Neither calculated nor measured, every value below is a machine-learned model's estimate of what the named method would find. Some random noise has been added.

Within the ML-predicted DFT (r2SCAN) approximation, the work of separation (relaxed separated slabs minus the joined interface, per unit area, with the impurity on its preferred side) for an interface holding hydrogen at a coverage of 0.38 ML between In (101) and HfO2 (100) (polar orthorhombic hafnia type) (remark: not checked against measurements) takes the value 0.5 J m⁻².
Note on CuAu (101) bonded to Co2Si-structured Ni2Si (210) with fluorine at an areal density of 9.7 nm^-2 in between (remark: this method has passed no lab check, and failed one on pairs that react): interfacial work of separation (both surfaces relaxed, impurity retained by the one that binds it more strongly) with ML-predicted r²SCAN+rVV10 is 0.8 J m⁻².
We report the ML-predicted hybrid DFT (HSE06) binding energy for cadmium substituting for W and the molybdenum adatom side by side in ML WSe2 (remark: all defects neutral) as about 2.68 eV.
ML-predicted hybrid DFT (HSE06) | Pd_Ge-V_Ge in diamond-cubic Ge | complex binding energy for neutral defects (positive if bound) | 1.8 eV
ML-predicted hybrid DFT (HSE06) binding energy E$_b$ (neutral defects, isolated defects minus complex) for the (S$_{i}$ + S$_{N}$) complex in h-boron nitride (P6$_3$/mmc, #194): 5.31 eV.
When the defect in silicon-I made by adding the Ni_i defect to a vacancy with three Ge on neighbouring lattice sites is treated with ML-predicted hybrid DFT (HSE06), the capture energy (drop in energy on adding one neutral interstitial to the neutral cluster) is 3.3 eV.
Turning to the Mo-Zn pair (Mo_Ge–Zn_Ge) in α-germanium, the ML-predicted hybrid DFT (HSE06) binding energy Eb for neutral pair from neutral constituents (> 0 is attractive) amounts to 0.1 eV.
